ML-r2SCAN+rVV10 gives MgAl2C2(0001) [P-3m1] with a Ta5Ge3(101) [I4/mcm] overlayer (remark: this method failed a lab check) a work of separation of 2.23 J/m². ML-hybrid DFT (HSE06) gives Cs2BaCd2O4 in C2/m, monoclinic a predicted bandgap of 2.75 eV. ML-r2SCAN+rVV10 with HSE06 band edges gives the 1L-WS2/titanium nitride (100) interface (remark: this method failed a lab check) a Φ_Bn of 0.12 eV. ML-DFT (r2SCAN) predicts that a neutral Ga vacancy in Sr2FeGaO6 in P4/mmm (Ga-rich) has an energy of formation of 7.39 eV. ML-hybrid DFT (HSE06) gives Ho3Hf3CuSn7S19 in Pmn21 a high-frequency relative permittivity of 8.3. ML-r2SCAN+rVV10 predicts that Y2Mn2Te5 in R-3m has a valence-band hole effective mass of 0.61 m₀. ML-DFT (r2SCAN) gives Hf2AlZn5 in I4/mmm, tetragonal a modulus of elasticity in shear of 65 GPa. ML-r2SCAN+rVV10 predicts that Fm-3m Co(111) on P21/c Ca3WO6(010) (remark: this method failed a lab check) has a work of separation of 1.49 J/m². ML-r2SCAN with HSE06 band edges predicts that the H interstitial in CaGa2As2 in R-3m, rhombohedral (remark: further charges may be stable) has an E(0/-1) - E_VBM of 0.00 eV. ML-RPBE predicts that the (010) surface plane of Ni6Si3Sb in Pmc2_1, orthorhombic has a RPBE ΔE_ads(*H) of -0.24 eV. ML-DFT (r2SCAN) gives La8NiIn3 in P6_3mc, hexagonal a bulk modulus B of 40.1 GPa. ML-DFT (r2SCAN) gives amorphous Ta88B5P7 (remark: a learned potential made the glass) a formation energy relative to the pure elements of -0.02 eV atom⁻¹.